Machine-learned estimates follow: all values approximate what the named method would give, and none is a calculation or measurement. Some random noise has been added.

If ML-predicted HSE06 is used for a defect pair in C with a single Al atom replacing C next to one Au atom in place of a host C atom, the resulting association energy (energy released on pairing, with all species neutral) is about 3.2 eV.
The short answer is that the ML-predicted HSE06 trapping energy (energy released when the neutral cluster binds one more neutral interstitial) for a single Hf interstitial held at a vacancy with four C on neighbouring lattice sites in germanium is 6.62 eV.
We report the ML-predicted r2SCAN dopant segregation energy for the Ru interstitial at the interface between Pt2Si and SiGe(001) (remark: an idealized interface) as about -1.2 eV.
The pairwise binding energy that ML-predicted HSE06 assigns to substitutional Ta and an interstitial H atom on neighbouring sites in silicon (remark: all defects neutral) is 1.6 eV.
Question: For W at an interstitial site at the interface of Si(111) with an overlayer of TiN (remark: an idealized interface), what is the interfacial segregation energy in ML-predicted r2SCAN? Answer: about -2.4 eV.
As for the Ti(0001)/WC-ended W2C(110) (ζ-Fe2N structure) boundary decorated with S impurities at 8.8e14 cm⁻² (remark: not checked against measurements), the interfacial work of separation (both surfaces relaxed, impurity retained by the one that binds it more strongly) with ML-predicted r2SCAN comes out at 2.8 J/m2.
